Neural-network predictions for materials that may not exist (not calculations)

We ran ML-r2SCAN+rVV10 on the (211) surface plane of orthorhombic AgIn2Te3 (Imm2, No. 44) and found that its specific surface energy is 0.36 J m-2.
When the (011) surface plane of orthorhombic CaPoO3 (Pna21, No. 33) is calculated with ML-DFT (r2SCAN), the specific surface energy is 0.69 J m-2.
We ran ML-r2SCAN+rVV10 on the (110) surface plane of orthorhombic Ba2YMnS5 (Cmc21, No. 36) and found that its specific surface energy is 0.65 J m-2.
When the (31-1) surface plane of monoclinic C3V4 (C2/m, No. 12) is calculated with ML-DFT (r2SCAN), the specific surface energy is 1.90 J m-2.
When the (001) surface plane of monoclinic Ag2WS7 (P21, No. 4) is calculated with ML-r2SCAN+D4, the specific surface energy is 0.12 J m-2.
When the (101) surface of Al3InO6 (Pcca) is calculated with ML-DFT (r2SCAN), the specific surface energy is 1.37 J m-2.
We ran ML-r2SCAN+rVV10 on the (110) surface plane of monoclinic Li5GeP3 (C2/c, No. 15) and found that its specific surface energy is 0.59 J m-2.
We ran ML-DFT (r2SCAN) on the (100) surface plane of monoclinic Rb2Cu2Si8O19 (P21/m, No. 11) and found that its specific surface energy is 0.43 J m-2.
When the (151) surface of Sc3SnGe2 (Cmmm) is calculated with ML-r2SCAN+rVV10, the specific surface energy is 1.16 J m-2.
When the (011) surface plane of monoclinic Y2SnMoO6 (P21/c, No. 14) is calculated with ML-DFT (r2SCAN), the specific surface energy is 1.02 J m-2.
We ran ML-r2SCAN+U on the (100) surface plane of orthorhombic AlMoO4 (Cmmm, No. 65) and found that its specific surface energy is 1.14 J m-2.
When the (011) surface plane of orthorhombic MgTa4O11 (Cmcm, No. 63) is calculated with ML-DFT (r2SCAN), the specific surface energy is 0.98 J m-2.